Estimated by a model fitted to DFT

* rutile TiO2 in P42/mnm, interstitial N next to interstitial Na: estimated HSE06 hybrid DFT pair binding energy for N(i)′ + Na(i)^• → (N(i)–Na(i))^× (positive if bound) 0.23 eV
* zinc-blende AlAs in F-43m, F on As's site next to Lu on Al's site: ML-estimated HSE06 hybrid DFT pair binding energy for neutral pair from neutral constituents (positive if bound) 1.12 eV
* rutile SnO2 in P42/mnm, As on Sn's site next to interstitial Sn: estimated HSE06 hybrid DFT pair binding energy for As(Sn)^• + Sn(i)^•• → (As(Sn)–Sn(i))^••• (positive if bound) 1.53 eV
* 4H-SiC, diffusion of the Re(Si)-V(Si) complex, q = +2: ML-HSE06 hybrid DFT migration barrier 5.74 eV
* zincblende GaAs, diffusion of interstitial Ta, q = 0: ML-predicted r2SCAN meta-GGA migration barrier 1.7 eV
* A-La2O3, Si at the La position complexed with Fe at the La position: ML-estimated HSE06 hybrid DFT (remark: shallow levels aren't counted) charge-state transition level (-2/0) referenced to the VBM 4.56 eV
* bixbyite In2O3 in Ia-3, Mo on In's site next to interstitial K: ML-HSE06 hybrid DFT pair binding energy for Mo(In)^• + K(i)^• → (Mo(In)–K(i))^•• (positive if bound) -0.3 eV
* cubic Sc2O3 in Ia-3, no. 206, W at the Sc position complexed with Ni at the Sc position: surrogate HSE06 hybrid DFT (remark: shallow levels aren't counted) charge-state transition level (0/+1) referenced to the VBM 3.35 eV
* ZrO2 in P21/c, C migration by the interstitial mechanism, monoclinic, charge 0: ML-HSE06 hybrid DFT migration barrier 2.08 eV
* β-Ga2O3, Zn at the Ga position complexed with Si at the O position: estimated HSE06 hybrid DFT pair binding energy for Si(O)^•••• + Zn(Ga)^• → (Si(O)–Zn(Ga))^••••• (positive if bound) 4.3 eV
* ordered zincblende In0.5Ga0.5As, diffusion of interstitial B, q = -1: ML-estimated HSE06 hybrid DFT migration barrier 1.09 eV
* hexagonal BN, diffusion of interstitial Cr, q = +3: estimated HSE06 hybrid DFT migration barrier 0.9 eV
* Si-I, vanadium interstitial defect complexed with a vacancy: estimated HSE06 hybrid DFT pair binding energy for V(Si)′ + vanadium(i)^× → (V(Si)–vanadium(i))′ (positive if bound) 3.01 eV
* α-quartz GeO2, diffusion of interstitial Ga, q = -1: surrogate r2SCAN meta-GGA migration barrier 1.33 eV
* zincblende Si0.5Ge0.5, O at the Si position complexed with F at the Ge position, ordered alloy: ML-predicted HSE06 hybrid DFT pair binding energy for F(Ge)^× + O(Si)^× → (F(Ge)–O(Si))^× (positive if bound) 2.85 eV
* ferroelectric orthorhombic HfO2, Mn interstitial defect complexed with a F interstitial defect: ML-HSE06 hybrid DFT pair binding energy for F(i)′ + Mn(i)′ → (F(i)–Mn(i))′′ (positive if bound) 0.2 eV
* zircon-type HfSiO4, Mn interstitial defect complexed with Ag at the Hf position: ML-estimated HSE06 hybrid DFT (remark: shallow levels aren't counted) charge-state transition level (-1/0) referenced to the VBM 2.19 eV
* MgO in Fm-3m, S on O's site next to Ti on Mg's site: ML-HSE06 hybrid DFT (remark: shallow levels aren't counted) charge-state transition level (0/+1) referenced to the VBM 4.86 eV
* 2H-WSe2 in P63/mmc, no. 194, W vacancy complexed with Zr at the W position: estimated HSE06 hybrid DFT pair binding energy for neutral pair from neutral constituents (positive if bound) 1.15 eV
* C-type Y2O3, vanadium interstitial defect complexed with Ge at the Y position: estimated HSE06 hybrid DFT pair binding energy for Ge(Y)^• + vanadium(i)^••• → (Ge(Y)–vanadium(i))^•••• (positive if bound) 0.14 eV
* alpha-SnO in P4/nmm, no. 129, S at the O position complexed with Na at the Sn position: surrogate HSE06 hybrid DFT (remark: shallow levels aren't counted) charge-state transition level (-1/0) referenced to the VBM 0.32 eV
* YF3 in Pnma, Se migration by the interstitial mechanism, orthorhombic, charge +2: estimated r2SCAN meta-GGA migration barrier 1.33 eV
* w-AlN, Ni interstitial defect complexed with C at the Al position: estimated HSE06 hybrid DFT pair binding energy for Fermi energy at mid-gap (positive if bound) 1.59 eV
* wurtzite GaN, native Ga interstitial complexed with W at the Ga position: ML-predicted HSE06 hybrid DFT (remark: shallow levels aren't counted) charge-state transition level (0/+1) referenced to the VBM 2.79 eV
* ordered Hf0.5Zr0.5O2 in Pc, no. 7, Na at the Hf position complexed with Mn at the Zr position, ordered alloy: ML-HSE06 hybrid DFT pair binding energy for Mn(Zr)^× + Na(Hf)′ → (Mn(Zr)–Na(Hf))′ (positive if bound) 0.73 eV
* β-Si3N4, Sc at the Si position complexed with Mg at the Si position: ML-estimated HSE06 hybrid DFT pair binding energy for Mg(Si)′ + Sc(Si)′ → (Mg(Si)–Sc(Si))′′ (positive if bound) -0.28 eV
* Y3Al5O12 in Ia-3d, As migration by the interstitial mechanism, garnet, charge +3: ML-estimated r2SCAN meta-GGA migration barrier 1.28 eV
* zincblende GaSb, Zn at the Ga position complexed with Ta at the Ga position: estimated HSE06 hybrid DFT pair binding energy for Fermi energy at mid-gap (positive if bound) 0.01 eV
* fcc Al, diffusion of the B(Al)-V(Al) complex: ML-estimated r2SCAN meta-GGA migration barrier 1.37 eV
* zincite (ZnO), Ta at the Zn position complexed with F at the O position: surrogate HSE06 hybrid DFT (remark: shallow levels aren't counted) charge-state transition level (+3/+4) referenced to the VBM 1.4 eV
* alpha-Al2O3, Ge at the Al position complexed with As at the Al position: surrogate HSE06 hybrid DFT (remark: shallow levels aren't counted) charge-state transition level (-5/-3) referenced to the VBM 8.06 eV
* diamond-cubic Ge in Fd-3m, O on Ge's site next to interstitial H: estimated HSE06 hybrid DFT pair binding energy for O(Ge)^× + H(i)^• → (O(Ge)–H(i))^• (positive if bound) 2.05 eV